Output of a DFT surrogate for real and hypothetical materials (not first-principles results):

When silicon aluminum strontium oxide glass (Si0.88Al0.07Sr0.05O1.915) is calculated with ML-DFT (r2SCAN) (remark: a learned potential made the glass), the total dielectric constant (electronic + ionic) is 4.50.